Estimates, from a fitted model

For each compound: ML-estimated elastic stiffness constant C11 [GPa]; ML-estimated Debye temperature [K]; ML-estimated volume per atom [Å³]
LaSmO₃ = 232, 388, 15.78
CrCu₂O = 195, 355, 11.44
Sn(WO4)2 = 126, 311, 17.04
TmIr₃P₂ = 359, 290, 15.08
ZrTe0.9Se0.1 = 147, 306, 23.6
Xe0.85Os0.15 = 12.2, 84.2, 47.4
cubic CuAg₂Pt [Pm3̄m] = 188, 251, 15.09
EuSbO₄ = 268, 407, 13.02
Ta0.71W0.29 = 327, 283, 17.39
K2AgAuCl6 = 26.7, 151, 27.5
W₀.₈Re₀.₂ = 550, 381, 15.47
Al₃Si = 124, 433, 16.85
CaSb2Mo2Pb5O17 = 108, 257, 15.00
GdCuPO = 214, 339, 15.12
In₀.₄₆Pb₀.₅₄ = 49.8, 106, 28.6
NbVW = 334, 324, 15.99
K₂AgBiF₆ = 72, 218, 18.21
TiBi = 115, 218, 23.6
YNi₂SiB₂ = 283, 518, 12.09
Ba₂NiRu₂F₁₄ = 72, 284, 13.82
Sn₂WO₆ = 135, 345, 13.62
Fe₀.₂₆Mn₀.₇₄ = 161, 424, 12.15
Li₀.₄Na₀.₆F = 101, 538, 10.74
TiVFe = 260, 435, 13.74
Nd₁.₉₂Gd₀.₀₈O₃ = 204, 367, 16.20
RbMg₀.₈Cd₀.₂F₃ = 121, 414, 14.34
TiC₀.₈₇₃B₀.₀₉₇ = 490, 899, 10.61
Co₀.₆Cu₀.₄ = 246, 403, 11.41
Ca2.98Mg0.02Al0.04Fe1.96Si3O12 = 285, 725, 10.95
ZrNiS = 232, 398, 15.05
Mg₃Ga₂Si₃O₁₂ = 279, 696, 9.68
P1.37Sb0.55Pt0.95Rh0.05 = 331, 390, 17.30